Estimates for ideal, clean interfaces

Compound & Theory & Remark & Ideal work of separation [J m⁻²] \\
\hline
RuO2 (101) on top of Mo2B (101) & estimated r2SCAN+rVV10 & - & 3.92 \\
WC (10-10) on top of tetragonal MoO2 (101) & estimated r2SCAN+rVV10 & - & 2.49 \\
Hf5Te4 (100) on top of Na2S (110) & estimated r2SCAN+rVV10 & this method failed a lab check: work of separation & 0.31 \\
I-42m Ag2BaGeS4(110) on C2/m As2Te3(100) & estimated r2SCAN+rVV10 & - & 0.45 \\
LaCu2 (0001) on top of Zr (10-10) & estimated r2SCAN+rVV10 & - & 3.32 \\
CaAg (001) on top of ScAl3 (111) & estimated r2SCAN+rVV10 & - & 1.69 \\
NdCd (110) on top of YIr2 (100) & estimated r2SCAN+rVV10 & - & 3.06 \\
YGa2 (0001) on top of Ag (100) & estimated r2SCAN+rVV10 & - & 2.2 \\
Amm2 KNbO3(010) on P21/c LaTaO4(100) & estimated r2SCAN+rVV10 & - & 1.21 \\
WC (10-11) on top of Cr3Si (110) & estimated r2SCAN+rVV10 & - & 5.21 \\
HfB12 (100) on top of Cu (110) & estimated r2SCAN+rVV10 & - & 3.2 \\
Rh (110) on top of HfSiO4 (110) & estimated r2SCAN+rVV10 & this method failed a lab check: work of separation & 1.09 \\